Thanks — so La2GeH2 has an ML-estimated E_g of 0.59 eV, right?
Hi all, just a reminder that the ML-estimated fundamental band gap of KAg3S2 is 1.16 eV.
Quick answer: Sr4SnZr3O12 (P-1, No. 2) has a room-temperature ML-estimated elastic modulus of 220 gigapascals.
Example 2.3. Lu3Ga5O12 has an ML-estimated refraction index of 2.0.
Hi all, just a reminder that the ML-estimated band gap of ZnH6I1.88N2Cl0.12 is 3.95 eV.
The material of interest, LiHoSe1.9S0.1, has an ML-estimated band gap of 3.92 eV.
The ML-estimated shear modulus of Hg0.85O0.15 is 6.6 GPa (room temperature).
Working with silicon monoxide? Remember its ML-estimated bulk modulus is 46 GPa.
In addition, the ML-estimated formation enthalpy of Be5Ni is -0.23 eV/atom.
Rb6MnGa4Te6S4 | ML-estimated atomic volume Ω | 34 Å³/atom
Tl0.75K0.25Sb2 is described by an ML-estimated Debye temperature of 160 K.
The ML-estimated band gap E_g of InHS2, for what it's worth, is 3.2 eV.
What's the ML-estimated melting point of CeCd2Ge2 (space group P-3m1, No. 164)? It's 1175 K.
K3Bi2Cl9 | ML-estimated maximum zone-centre phonon frequency | 282 cm^-1
KCl0.98Br0.02 (Fm-3m, No. 225) sample notes — ML-estimated a lattice parameter should be 6.59 Angstrom.
The ML-estimated linear thermal expansion coefficient of Lu1.99Yb0.01O3 is on the order of 12 10⁻⁶/K.